Surrogate-model predictions

surrogate r²SCAN+rVV10 predicts that Ru7B3(10-10) deposited on ScNi2(100) has a work of separation of 4.51 J/m².
surrogate r²SCAN+rVV10 gives P-62m TaN(11-20) on P-3m1 SrMg2N2(10-11) (remark: this method failed a lab check: work of separation) a work of separation of 1.36 J/m².